Machine-learning estimates, not calculations

With ML-predicted HSE06, we obtain for a pair made of a Be-on-Hf substitution and a La-on-Zr substitution (Be(Hf)–La(Zr)) in ordered Hf0.5Zr0.5O2 in Pc (an ordered alloy) an E_bind (positive means attraction) for Be(Hf)⁺ + La(Zr)⁻ → (Be(Hf)-La(Zr))⁰ of 1.63 eV.
With ML-predicted HSE06, we obtain for a pair made of a Cu-on-Zn substitution and a Si-on-O substitution (Cu(Zn)–Si(O)) in B4 ZnO an E_bind (positive means attraction) for Cu(Zn)⁰ + Si(O)⁴⁺ → (Cu(Zn)-Si(O))⁴⁺ of 1.27 eV.
With ML-estimated HSE06, we obtain for a pair made of a Mo-on-Ga substitution and a Se-on-O substitution (Mo(Ga)–Se(O)) in beta-Ga2O3 (remark: shallow levels aren't counted) a (2+/+) CTL below the CBM of 2.2 eV.
With ML-predicted HSE06, we obtain for a pair made of an Ag-on-Al substitution and a native Al interstitial (Ag(Al)–Al(i)) in zinc blende AlAs in F-43m an E_bind (positive means attraction) for Ag(Al)⁻ + Al(i)³⁺ → (Ag(Al)-Al(i))²⁺ of 1.85 eV.
Calculations on a pair made of a F-on-N substitution and Li in an interstitial position (F(N)–Li(i)) in wurtzite GaN with surrogate HSE06 yield an E_bind (positive means attraction) for Fermi level in the middle of the gap of -1.01 eV.
Calculations on a pair made of substitutional Ag and substitutional F (Ag(C)–F(C)) in diamond (C) with ML-predicted HSE06 (remark: shallow levels aren't counted) yield a (+/0) CTL above the VBM of 1.49 eV.
With ML-predicted HSE06, we obtain for a pair made of an As-on-Sc substitution and a F-on-O substitution (As(Sc)–F(O)) in cubic Sc2O3 (remark: shallow levels aren't counted) a (3+/+) CTL above the VBM of 2.57 eV.
With surrogate HSE06, we obtain for a pair made of an Y-on-In substitution and a native O interstitial (Y(In)–O(i)) in bixbyite In2O3 an E_bind (positive means attraction) for Y(In)⁰ + O(i)⁰ → (Y(In)-O(i))⁰ of 0.48 eV.